{"formula": "CdBiW3S2Cl13", "sg": "C2/m, no. 12", "xc": "ML-r2SCAN", "high-frequency dielectric constant": 4.2}
{"formula": "Na4Li2GeTe", "sg": "I41/amd", "xc": "ML-r2SCAN", "r2SCAN-calculated ε_inf": 9}
{"formula": "Li2MgZr2N4", "sg": "P21/c", "xc": "ML-r2SCAN", "r2SCAN-calculated ε_inf": 7.3}
{"formula": "Ca2CrBiO6", "sg": "P21/c, no. 14", "xc": "ML-r2SCAN+U and HSE06", "high-frequency dielectric constant": 5.0}
{"formula": "Pb7Ni8InI8O48", "sg": "P1, no. 1", "xc": "ML-r2SCAN and HSE06", "high-frequency dielectric constant": 4.7}
{"formula": "ZnMg4I10", "sg": "I-4, no. 82", "xc": "ML-r2SCAN", "r2SCAN-calculated ε_inf": 3.5}
{"formula": "InLiSnF6", "sg": "Cm, no. 8", "xc": "ML-r2SCAN and r2SCAN+rVV10", "high-frequency dielectric constant": 2.7}
{"formula": "Y3CuSnS7", "sg": "P63, no. 173", "xc": "ML-HSE06", "high-frequency dielectric constant": 6.5}
{"formula": "Ba2Sr4Mn3Ir3Se5S10", "sg": "P-1, no. 2", "xc": "ML-r2SCAN and PBEsol+U", "high-frequency dielectric constant": 10}
{"formula": "NaNiAlF6", "sg": "P42nm, no. 102", "xc": "ML-HSE06", "high-frequency dielectric constant": 2.0}
{"formula": "Ge8Sc15CoO32", "sg": "R-3m, no. 166", "xc": "ML-PBE0", "high-frequency dielectric constant": 4.2}
{"formula": "Mg6Cr2Co3SiO16", "sg": "C2, no. 5", "xc": "ML-HSE06", "high-frequency dielectric constant": 4.1}
{"formula": "MgAlSbS", "sg": "I212121, no. 24", "xc": "ML-r2SCAN", "high-frequency dielectric constant": 6.6}
{"formula": "Cu2InPaO6", "sg": "P21/c, no. 14", "xc": "ML-r2SCAN", "high-frequency dielectric constant": 5.5}
{"formula": "CaGa2Te4", "sg": "Cccm, no. 66", "xc": "ML-r2SCAN and r2SCAN+rVV10", "high-frequency dielectric constant": 9}
{"formula": "CsAuC2", "sg": "P4/mmm", "xc": "ML-r2SCAN", "r2SCAN-calculated ε_inf": 3.8}
{"formula": "Y2MnCrO6", "sg": "P21/c, no. 14", "xc": "ML-r2SCAN+U and HSE06", "high-frequency dielectric constant": 4.9}
{"formula": "Sr3BeS4", "sg": "I-42m, no. 121", "xc": "ML-HSE06, on the structure from r2SCAN", "ε_∞ (HSE06)": 4.3}
{"formula": "SrBi2ZrO6", "sg": "R3, no. 146", "xc": "ML-r2SCAN", "high-frequency dielectric constant": 5.0}
{"formula": "Na4ScIn3S8", "sg": "P63mc, no. 186", "xc": "ML-r2SCAN and r2SCAN+rVV10", "high-frequency dielectric constant": 5.5}
{"formula": "KLuS2", "sg": "R-3m, no. 166", "xc": "ML-r2SCAN and r2SCAN+rVV10", "high-frequency dielectric constant": 4.6}
{"formula": "Gd3Al5O12", "sg": "Ia-3d", "xc": "ML-r2SCAN", "r2SCAN-calculated ε_inf": 3.6}
{"formula": "SrMg2WN4", "sg": "Pmn21, no. 31", "xc": "ML-HSE06", "high-frequency dielectric constant": 4.5}
{"formula": "La3F8", "sg": "C2/m, no. 12", "xc": "ML-r2SCAN", "r2SCAN-calculated ε_inf": 3.2}